Neural-network predictions for known or invented materials:

Q: What does ML-r2SCAN give for LaNi5Cu2 [No. 71]?
A: The 13 component of the elastic stiffness tensor in Voigt notation is 100 GPa.

Task: estimate the ML-r2SCAN result for BaIrAuZn2 [No. 107].
Answer: 13 component of the elastic stiffness tensor in Voigt notation 67 GPa

Q: What does ML-r2SCAN give for ZrNiCu4 [No. 187]?
A: The 13 component of the elastic stiffness tensor in Voigt notation is 111 GPa.

Q: What does ML-r2SCAN give for Co2Ni9Zn [No. 123]?
A: The 13 component of the elastic stiffness tensor in Voigt notation is 166 GPa.